Neural-network predictions for possibly hypothetical materials

a-Sn0.06Ge0.24Te0.7 by ML-r2SCAN+rVV10 (remark: a learned potential made the glass) => formation energy per atom 0.05 eV atom⁻¹
hexagonal BaAgP(10-10) deposited on orthorhombic AlGaN2(010) [wurtzite (10-10)], fit 3 by ML-r2SCAN+rVV10 (remark: this method failed a lab check) => W_sep 1.05 J/m²
TlGd9O14 (R3m), (02-21) face by ML-DFT (r2SCAN) => ionization energy 4.66 eV
a-Ge0.18Si0.25Se0.57 by ML-r2SCAN+D3 (remark: a learned potential made the glass) => formation energy per atom -0.26 eV atom⁻¹